Approximate values: calculated results with some random noise added.

The short answer is that the approximate r2SCAN 3D migration barrier for Mg migration by the vacancy mechanism in In2O3 (Ia-3, bixbyite, on In's site, paired with a vacancy of In, charge -4) (remark: The guest and the vacancy have formal charges of one sign, so they may repel, and be kept together only by the definition) is about 2.21 eV.
The free energy of solute segregation to grain boundaries that approximate r2SCAN assigns to a solid solution of aluminum in ruthenium at a temperature of 600 K is -0.25 eV.
Property: pair binding energy (Te$_{As}$[+] + V$_{As}$[+] → (Te$_{As}$-V$_{As}$)[2+], energy released on pairing); system: the Te-vacancy pair (Te$_{As}$–V$_{As}$) in zinc-blende GaAs (F-43m, No. 216) (remark: Te_As–v_As can rearrange into a lower defect; v_As can rearrange into a lower defect); approximate HSE06 value: about -0.11 eV.
Here the E$_{mig}$ along [1 0 0] for migration of the Pt interstitial in HfZrO$_4$ (Pc, No. 7, ordered ferroelectric, net charge 0) is given by approximate r2SCAN as about 0.6 eV.
For a system consisting of P for Si in plane 4 (site 1, with 4 Si as neighbours) at a contact of amorphous Ni0.50(Si,Ge)0.50 on Si0.5Ge0.5, sample 3, the approximate r²SCAN (Ansatz, unrelaxed, k points: 2) ΔSBH for electrons is -0.37 eV.
